# Output of a DFT surrogate for materials that may not exist (not first-principles results)

According to ML-r²SCAN+rVV10 with HSE06 band edges, an orthorhombic P2O5(100)/tetragonal AlInAs2(001) [zincblende (100)] heterostructure has a valence band lineup (P2O5 measured from AlInAs2) of -6.50 eV.